Surrogate-model predictions

monoclinic Pd₅B₂(100) grown on cubic ZrRh₃(111) by ML-r2SCAN+rVV10 -> separation work 4.27 J/m^2
orthorhombic Pd₇Se₄(010) grown on cubic Ac(111) by ML-r2SCAN+rVV10 -> separation work 3.04 J/m^2